Within ML-DFT (r2SCAN), Mg$_5$B$_4$ (Immm) is found to have an elastic constant (C44) of 43.2 GPa.